Output of a DFT surrogate for real and hypothetical materials (not simulated directly):

We ran ML-HSE06 on the (101) face of orthorhombic SbSF (Pnma, orthorhombic) (from the bulk band edges) and found that its ionization potential is 6.07 eV.

When the (010) surface of MgZn4S5 (Cmc21) (from the bulk band edges) is calculated with ML-HSE06, the ionization potential is 6.95 eV.

We ran ML-r2SCAN on the (112) face of tetragonal Li2MgO2 (P42/nmc, tetragonal) (from the bulk band edges) and found that its ionization potential is 5.01 eV.

When the (10-2) surface of Bi2HfO4Se (P21/c) (from the bulk band edges) is calculated with ML-HSE06, the ionization potential is 5.21 eV.

When the (013) face of orthorhombic Ca6Ge2Si (Immm, orthorhombic) (from the bulk band edges) is calculated with ML-HSE06, the ionization potential is 2.96 eV.

When the (100) face of tetragonal sulphur dioxide (P41212, tetragonal) (from the bulk band edges) is calculated with ML-HSE06, the ionization potential is 8.53 eV.

We ran ML-HSE06 on the (103) surface of Sr2Ca2OSe2F2 (I4/mmm) (from the bulk band edges) and found that its ionization potential is 4.16 eV.

We ran ML-HSE06 on the (100) surface of Mg2CaBe2Se5 (I-4m2) (from the bulk band edges) and found that its ionization potential is 5.95 eV.

When the (11-20) surface of TaNbAg14Se6S6 (P3m1) (from the bulk band edges) is calculated with ML-HSE06, the ionization potential is 5.61 eV.

When the (10-1) face of monoclinic Rb6Ba4U6CuO23 (P2/c, monoclinic) (from the bulk band edges) is calculated with ML-HSE06, the ionization potential is 3.32 eV.

When the (10-1) face of monoclinic Y4Cu3Si2O13 (C2/c, monoclinic) (from the bulk band edges) is calculated with ML-HSE06, the ionization potential is 7.07 eV.

We ran ML-r2SCAN on the (201) surface of K2SiO2(NH2)2 (C2/c) (from the bulk band edges) and found that its ionization potential is 4.45 eV.

We ran ML-r2SCAN on the (10-10) face of trigonal LuNb7O19 (P321, trigonal) (from the bulk band edges) and found that its ionization potential is 7.50 eV.

We ran ML-HSE06 on the (01-12) face of rhombohedral MnCoO3 (R-3, rhombohedral) (from the bulk band edges) and found that its ionization potential is 6.52 eV.

We ran ML-r2SCAN on the (110) surface of Hf3ZrO8 (P-4m2) (from the bulk band edges) and found that its ionization potential is 6.95 eV.

We ran ML-r2SCAN+rVV10 on the (001) face of orthorhombic GeSeBr2 (Pnna, orthorhombic) (from the bulk band edges) and found that its ionization potential is 6.62 eV.

We ran ML-HSE06 on the (211) face of orthorhombic La3Mn2V2PO14 (Pmn21, orthorhombic) (from the bulk band edges) and found that its ionization potential is 6.47 eV.

When the (100) face of orthorhombic BaCuInSeS2 (Cmcm, orthorhombic) (from the bulk band edges) is calculated with ML-r2SCAN, the ionization potential is 4.16 eV.

When the (311) face of cubic ordered In0.875Ga0.125P (F-43m, cubic) (from the bulk band edges) is calculated with ML-r2SCAN+rVV10, the ionization potential is 5.10 eV.

When the (110) face of monoclinic Mg2GaPb3Se2F7 (P21, monoclinic) (from the bulk band edges) is calculated with ML-HSE06, the ionization potential is 5.24 eV.

When the (112) face of orthorhombic lanthanum niobate (Cmc21, orthorhombic) (from the bulk band edges) is calculated with ML-HSE06, the ionization potential is 7.32 eV.

When the (001) face of orthorhombic BaIn2Te2S2 (Cccm, orthorhombic) (from the bulk band edges) is calculated with ML-HSE06, the ionization potential is 4.50 eV.

When the (11-20) surface of Sr3LaP3 (R3c) (from the bulk band edges) is calculated with ML-HSE06, the ionization potential is 3.29 eV.

When the (101) face of tetragonal AgZn2InTe4 (I-42m, tetragonal) (from the bulk band edges) is calculated with ML-r2SCAN+rVV10, the ionization potential is 5.27 eV.